Within ML-r2SCAN+rVV10, bilayer ZrSe (remark: this method failed a lab check) is found to have a W_sep of 0.483 J m⁻².

bilayer PdTeO3 was studied in ML-r2SCAN+rVV10 (remark: this method failed a lab check), where its W_sep equals 0.564 J m⁻².

Within ML-r2SCAN+rVV10, bilayer CrI2 (remark: this method failed a lab check) is found to have a W_sep of 0.208 J m⁻².

Within ML-r2SCAN+rVV10, bilayer Nb3Br8 (remark: this method failed a lab check) is found to have a W_sep of 0.235 J m⁻².

Within ML-r2SCAN+rVV10, a two-layer LuOBr2 slab (remark: this method failed a lab check) is found to have a W_sep of 0.262 J m⁻².

a two-layer MgCl2 slab was studied in ML-r2SCAN+rVV10 (remark: this method failed a lab check), where its W_sep equals 0.168 J m⁻².

Within ML-r2SCAN+rVV10, a two-layer CeMnI5 slab (remark: this method failed a lab check) is found to have a W_sep of 0.212 J m⁻².

a two-layer PbBi2S4 slab was studied in ML-r2SCAN+rVV10 (remark: this method failed a lab check), where its W_sep equals 0.280 J m⁻².

Within ML-r2SCAN+rVV10, a two-layer RhSe slab (remark: this method failed a lab check) is found to have a W_sep of 0.541 J m⁻².

Within ML-r2SCAN+rVV10, a two-layer BiOI slab (remark: this method failed a lab check) is found to have a W_sep of 0.270 J m⁻².

bilayer black phosphorus was studied in ML-r2SCAN+rVV10 (remark: this method failed a lab check), where its W_sep equals 0.374 J m⁻².

Within ML-r2SCAN+rVV10, a two-layer CsHg5Cl11 slab (remark: this method failed a lab check) is found to have a W_sep of 0.375 J m⁻².

a two-layer TaCoTe2 slab was studied in ML-r2SCAN+rVV10 (remark: this method failed a lab check), where its W_sep equals 0.372 J m⁻².

a two-layer PdSbSe slab was studied in ML-r2SCAN+rVV10 (remark: this method failed a lab check), where its W_sep equals 0.510 J m⁻².

Within ML-r2SCAN+rVV10, a two-layer TaTe2 slab (remark: this method failed a lab check) is found to have a W_sep of 0.413 J m⁻².

a two-layer IrFeTe4 slab was studied in ML-r2SCAN+rVV10 (remark: this method failed a lab check), where its W_sep equals 0.610 J m⁻².